Calculated results with some random noise added

wurtzite GaN [P63mc], single B atom replacing Ga as a nearest neighbour of a single N vacancy; approximate HSE06; binding energy (positive if they attract) (Fermi level at mid-gap) 0.58 eV
β-Ga2O3, magnesium substituting for gallium paired with substitutional tin on the gallium sublattice; approximate HSE06; pair binding energy for a Fermi level at the host's own trapped hole's level 0.28 eV
Hf0.5Zr0.5O2 in hafnia's polar orthorhombic form, with Hf and Zr in alternate (001) planes, C replacing an O atom next to a H interstitial; approximate HSE06; binding energy (attraction positive) for C_O(0) + H_i(+1) → C_O–H_i(+1) 1.22 eV